Properties predicted by machine learning for known or invented materials (not calculations)

We ran ML-r²SCAN+rVV10 on non-crystalline Ti–Te–Ge–Al–O (14.72 at.% Ti, 12.04 at.% Te, 6.02 at.% Ge, 0.67 at.% Al and 66.56 at.% O) (remark: a learned potential made the glass) and found that its per-atom formation energy is -2.21 eV per atom.